{"compound": "AuCrN2", "space_group": "R-3m", "method": "ML-r²SCAN", "TD [K]": 420}
{"compound": "amorphous Al₀.₅₉La₀.₂₆Hf₀.₁Y₀.₀₅O₀.₉₀₉N₀.₄₂₈", "method": "ML-r²SCAN+rVV10", "remark": "a learned potential made the glass", "average bond length [Å]": 2.132}
{"compound": "cubic Mg₄P₆N₁₂Se", "space_group": "I4̄3m, #217", "method": "ML-r²SCAN", "highest piezoelectric d constant for shear deformation [pC/N]": 3.4}
{"compound": "Dy5S7", "space_group": "C2/m", "method": "ML-r²SCAN+rVV10", "largest intraband plasma frequency [eV]": 3.38}
{"compound": "tetragonal TiMoIr₆", "space_group": "P4/mmm, #123", "method": "ML-r²SCAN", "reflectivity (633 nm) [%]": 64.7}
{"compound": "Fm-3m Co2MnAl(110) on P42/mnm GeO2(100)", "method": "ML-r²SCAN+rVV10 with HSE06 band edges", "remark": "this method failed a lab check", "hole injection barrier [eV]": 3.52}
{"compound": "rhombohedral ordered ZnTe₀.₈S₀.₂", "space_group": "R3m, #160", "method": "ML-r²SCAN and r²SCAN+rVV10", "highest longitudinal-optic (LO) polar mode frequency [1/cm]": 296}
{"compound": "cubic Sr₃ZrTi₂O₉", "space_group": "Pm3̄m, #221", "method": "ML-r²SCAN", "Eb (electron polaron) [meV]": 189}